# Predictions of a model fitted to DFT for known or invented materials

[ML-r²SCAN] Al₉Cd₂LiS₁₆ (space group P2₁3, cubic): mean electron effective mass = 0.42 m_e